# Estimates from a network trained on simulations for real and hypothetical materials (not calculations)

[ML-r2SCAN+rVV10] TiY4SiSb2 (space group I4/mcm, no. 140), (001) slab: surface energy = 1.12 J/m²
[ML-DFT (r2SCAN)] Nb9O21(VO4) (space group C2), (110) surface: surface energy = 0.94 J/m²
[ML-DFT (r2SCAN)] AgBi (space group P21/c), (120) surface: surface energy = 0.41 J/m²
[ML-DFT (r2SCAN)] RuAl (space group P-6m2, no. 187), (0001) slab: surface energy = 2.27 J/m²